{"compound": "La4DyS7", "space_group": "Cm", "system": "(001) surface", "method": "ML-RPBE", "RPBE ΔE_ads(*O) [eV]": -1.14}
{"compound": "TiRu2", "space_group": "I4/mmm", "method": "ML-DFT (r2SCAN)", "ΔH_f [eV atom⁻¹]": -0.36}
{"compound": "SrZrO3/Ba0.5Sr0.5Sn0.25Ti0.75O3 on SrTiO3(001)", "method": "an ML model of a dielectric-dependent hybrid + spin-orbit coupling", "remark": "this method failed a lab check", "VBO (SrZrO3 relative to Ba0.5Sr0.5Sn0.25Ti0.75O3) [eV]": -0.51}
{"compound": "orthorhombic POCl2F", "space_group": "Pnma", "system": "(001) surface", "method": "ML-r2SCAN+rVV10", "surface energy [J/m²]": 0.10}
{"compound": "tetragonal Ca6AlCu3Ge4Rh", "space_group": "P4mm", "method": "ML-DFT (r2SCAN)", "ΔH_f [eV atom⁻¹]": -0.55}
{"compound": "junction between In0.9375Al0.0625As0.875Sb0.125 and Al0.9375In0.0625Sb on a (001) GaSb substrate", "method": "ML-HSE06 + spin-orbit coupling", "remark": "this method failed a lab check", "VBO (In0.9375Al0.0625As0.875Sb0.125 relative to In0.0625Al0.9375Sb) [eV]": -0.16}
{"compound": "monoclinic Na3Sr2NpO6", "space_group": "C2/m", "method": "ML-DFT (r2SCAN)", "shear modulus [GPa]": 39.1}
{"compound": "1L-SnSe2/ZrSiTe", "method": "ML-r2SCAN+rVV10", "energy per unit area to separate the interface into unrelaxed slabs [J/m²]": 0.26}